# Machine-learning estimates for materials that may not exist (not first-principles results)

Task: estimate the ML-r2SCAN+rVV10 result for Cl$_8$Cs$_3$Rb$_3$Sr (R$\bar{3}$m).
Answer: mean electron mass 0.47 m_e

Q: What does ML-PBEsol+U give for wolframite-type nickel(II) tungstate (remark: without LO-TO splitting)?
A: The top optical phonon is 886 cm-1.

Q: What does ML-DFT-r2SCAN give for Ga$_3$InRaTe$_6$ (Pmn2$_1$)?
A: The hole mass is 0.99 m_e.

Q: What does ML-r2SCAN+rVV10 with HSE06 band edges give for P-3m1 La2O2Se(0001) on Fd-3m Ca2Ta2O7(100)?
A: The valence offset (film less substrate) is 0.57 eV.